| Crystal | Space group | Functional | Refractive index n in the crystallographic c direction at λ = 589 nm |
|---|---|---|---|
| Zr5Ti7O24 | P2 | ML-r2SCAN+U shifted to the HSE06 gap | 2.27 |